Surrogate-model predictions

Within ML-predicted r2SCAN+rVV10, trigonal ZrTe<sub>2</sub> (0001) on cubic C (100) (remark: this method failed a lab check: work of separation) is found to have a work per unit area to separate the interface into two free surfaces of 0.62 J m⁻².
Within ML-predicted r2SCAN+rVV10, hexagonal Ti (10-11) on FeB-type ZrGe (001) is found to have a work per unit area to separate the interface into two free surfaces of 3.46 J m⁻².
cubic CuCl (110) on orthorhombic Sr<sub>2</sub>SnS<sub>4</sub> (100) was studied in ML-predicted r2SCAN+rVV10, where its work per unit area to separate the interface into two free surfaces equals 0.6 J m⁻².
Fd-3m NdPt2(110) on Pnma CaZrO3(100) was studied in ML-predicted r2SCAN+rVV10 (remark: this method failed a lab check: work of separation), where its work per unit area to separate the interface into two free surfaces equals 1.78 J m⁻².
Cu<sub>3</sub>Au (111)/VSi-ended A15-type V<sub>3</sub>Si (001) was studied in ML-predicted r2SCAN+rVV10 (remark: this method has passed no lab check, and failed one on pairs that react), where its reversible work per unit area to separate the interface into two free surfaces equals 3.51 J m⁻².
P63/mmc Co(10-10) on I4/mcm Ni2B(110) was studied in ML-predicted r2SCAN+rVV10, where its work per unit area to separate the interface into two free surfaces equals 4.41 J m⁻².
tetragonal Nb<sub>3</sub>Si<sub>2</sub> (100) on tetragonal Sr<sub>4</sub>As<sub>2</sub>O (001) was studied in ML-predicted r2SCAN+rVV10 (remark: this method failed a lab check: work of separation), where its work per unit area to separate the interface into two free surfaces equals 1.82 J m⁻².
Within ML-predicted r2SCAN+rVV10, Cmcm ZrGe2(021) on R3m InGaZnO4(11-20) (remark: this method failed a lab check: work of separation) is found to have a work per unit area to separate the interface into two free surfaces of 1.05 J m⁻².
perovskite CaSnO<sub>3</sub> (100) on cubic RbCl (110) was studied in ML-predicted r2SCAN+rVV10, where its work per unit area to separate the interface into two free surfaces equals 0.53 J m⁻².
L12 ScRh<sub>3</sub> (111) on hexagonal La<sub>10</sub>Si<sub>8</sub>O<sub>3</sub> (10-10) was studied in ML-predicted r2SCAN+rVV10, where its work per unit area to separate the interface into two free surfaces equals 3.28 J m⁻².
tetragonal Ir<sub>3</sub>Si (101) on hexagonal AcCl<sub>3</sub> (10-10) was studied in ML-predicted r2SCAN+rVV10 (remark: this method failed a lab check: work of separation), where its work per unit area to separate the interface into two free surfaces equals 0.58 J m⁻².
δ-NbN (100) on A15 Cr<sub>3</sub>Si (100) was studied in ML-predicted r2SCAN+rVV10, where its work per unit area to separate the interface into two free surfaces equals 4.05 J m⁻².
Within ML-predicted r2SCAN+rVV10, orthorhombic Si<sub>2</sub>N<sub>2</sub>O (110) on monoclinic InTaO<sub>4</sub> (010) is found to have a work per unit area to separate the interface into two free surfaces of 2.68 J m⁻².
Within ML-predicted r2SCAN+rVV10, tetragonal Zr<sub>9</sub>S<sub>2</sub> (001) on tetragonal TiAl (001) is found to have a work per unit area to separate the interface into two free surfaces of 3.89 J m⁻².
fcc Cu (111) on tetragonal W<sub>2</sub>B (101) was studied in ML-predicted r2SCAN+rVV10, where its work per unit area to separate the interface into two free surfaces equals 3.84 J m⁻².
Within ML-predicted r2SCAN+rVV10, orthorhombic Ba<sub>5</sub>Sb<sub>4</sub> (100) on rhombohedral RbLaSe<sub>2</sub> (10-14) is found to have a work per unit area to separate the interface into two free surfaces of 0.53 J m⁻².